Calculated results with some random noise added

[approximate HSE06] monoclinic HfO2, nearest-neighbour configuration of a single Mg atom replacing Hf and Lu at a site normally held by Hf (remark: the host may rearrange around Lu_Hf–Mg_Hf(+2); the host may rearrange around Lu_Hf–Mg_Hf(+1)): position of the +2/+1 level above the VBM = -0.11 eV